Estimated by a model fitted to DFT

- monoclinic HfO2 (P21/c), As on O's site next to N on O's site: ML-estimated HSE06 binding energy of the complex ((As_O–N_O)⁺² from As_O⁺³ + N_O⁻¹, > 0 is attractive) 2.58 eV
- alpha-quartz SiO2 (P3221), B on Si's site next to Nb on Si's site: estimated HSE06 binding energy of the complex ((B_Si–Nb_Si)⁻² from B_Si⁻¹ + Nb_Si⁻¹, > 0 is attractive) -0.49 eV